The numbers that follow are not calculations or measurements: all are machine-learned estimates of what the specified method would give. Some random noise has been added.

The ML-DFT-r2SCAN data give the work of adhesion (energy per area to part the interface into relaxed surfaces, leaving the impurity where the energy is lower) for an overlayer of Ag(111) on Sr-terminated SrHfO₃(010) with Cl at an areal density of 8.5 nm^-2 at the buried interface (remark: not checked against measurements) as about 0.65 J m⁻².
Our ML-DFT-r2SCAN estimate of the relaxed work of separation (cost per unit area of detaching the film, with the impurity on the more favourable face) for the Cr(110)/VSi-terminated V₃Si(001) boundary decorated with Mn at 0.42 monolayer coverage (remark: not checked against measurements) is 4.9 J m⁻².
The short answer is that the ML-DFT-HSE06 pairing energy (neutral defects, > 0 is attractive) for Zr on W's site next to interstitial B in 2H-WS2 (P63/mmc) is 1.91 eV.
Based on ML-DFT-HSE06, the interstitial binding energy (relative to the existing neutral cluster and a distant neutral interstitial, positive if bound) for α-Ge containing the Cl interstitial attached to the vacancy-dopant cluster S4V is estimated at 2.5 eV.
